Estimates, from a fitted model

# ML-estimated atomic volume [Å³]
Ce2PtGd12: 32.4
TaF4 (Fdd2): 13.09
Zn6Mn9MoO27: 10.69
Gd0.85Ba0.15: 37.3
PH8BrN4: 10.83
Dy2Ir7Pb3: 18.50
La3LuS6: 24.2
H6Cu5TeBr4ClO2: 17.32